Estimated by a model fitted to DFT

{"compound": "Ba3In2O6 (001) (I4/mmm)/As2O5 (100) (P212121)", "method": "ML-estimated r2SCAN+rVV10", "work of separation [J/m²]": 1.4}
{"compound": "I4/mmm TiGa3(112) on I4/mmm In(110)", "method": "ML-estimated r2SCAN+rVV10", "work of separation [J/m²]": 1.5}
{"compound": "Pa-3 CuS2(100) on I-42d CuInS2(110)", "method": "ML-estimated r2SCAN+rVV10", "remark": "this method failed a lab check: work of separation", "work of separation [J/m²]": 0.5}
{"compound": "CoSi2 (111) (Fm-3m)/CoF2 (100) (P42/mnm)", "method": "ML-estimated r2SCAN+rVV10", "remark": "this method failed a lab check: work of separation", "work of separation [J/m²]": 0.7}
{"compound": "ScRh3 (111) (Pm-3m)/Co2MnGe (111) (Fm-3m)", "method": "ML-estimated r2SCAN+rVV10", "work of separation [J/m²]": 4.4}
{"compound": "MgAg (110) (Pm-3m)/Sc2S3 (001) (Fddd)", "method": "ML-estimated r2SCAN+rVV10", "remark": "this method failed a lab check: work of separation", "work of separation [J/m²]": 0.9}
{"compound": "LaB6 (111) (Pm-3m)/NdSe (100) (Fm-3m)", "method": "ML-estimated r2SCAN+rVV10", "work of separation [J/m²]": 1.2}
{"compound": "Hf2Te (001) (C2/m)/TmMg (100) (Pm-3m)", "method": "ML-estimated r2SCAN+rVV10", "work of separation [J/m²]": 1.9}